| compound | symmetry | method | distance to the next conduction band of its spin [eV] |
|---|---|---|---|
| double perovskite Mn2CrSbO6 | - | ML-r2SCAN+U | 0.23 |
| CaVO(PO4) | #15 | ML-r2SCAN+U | 0.14 |
| BaMn3(P2O7)2 | #14 | ML-r2SCAN+U | 0.52 |
| RbTlCuO3 | #2 | ML-r2SCAN+U | 0.56 |
| nickel(II) metaphosphate (NiP2O6) | #15 | ML-r2SCAN+U | 0.00 |
| Ca2PuRuO6 | P21 | ML-DFT (r2SCAN) | 0.03 |
| Mn3AsP6Te2O24 | #1 | ML-r2SCAN+U | 0.17 |
| Mn3IrO8 | #36 | ML-r2SCAN+U | 0.05 |
| RbMgCrF6 | #1 | ML-r2SCAN+U | 0.07 |
| Na3MnIn3O8 | R-3m | ML-r2SCAN+U | 0.25 |
| La2GdNiP4Au2O18 | #9 | ML-r2SCAN+U | 0.05 |
| SrCaGdYCo2O8 | #1 | ML-r2SCAN+U | 0.15 |